Estimates, from a fitted model

Table. ML-estimated bulk modulus [GPa].
Tb4Sc2Mn4Se17 is 62
Y3AlO6 [No. 36] is 156
Ba6Ga2O is 20.7
CoNiTe4 is 55
CaS0.96O0.04 is 64
Ga2Mo is 148
Ti3N0.9675O0.3225 is 185
MnVFe is 164
Tl0.01Cs0.99I is 12.2
CoPd2 is 182
Zn2CoO4 is 162
Cr0.52V0.48O2 is 85
HfTiFe3Br3O7 is 52
Cd2SiTeO6 is 75
P0.99Sb0.01 is 26.0
GdPd13 is 172
NaBaPO4 is 65
Cd0.8Fe0.2Se [No. 216] is 53
Er5Fe5Co2O18 is 178
SrYbGe4N7 is 148
Co1.72Mg0.2Ti1.04O4 is 174
Zn5Cr4Ge6 is 97
Cs1.75Rb0.25TeBr6 is 13.6
MnAlNi is 103